Estimates for ideal, clean interfaces

Ag(001)/WB(112) stack by surrogate r²SCAN+rVV10 (remark: this method has passed no lab check, and failed one on pairs that react) → reversible work per unit area to separate the interface into two free surfaces 2.3 J/m2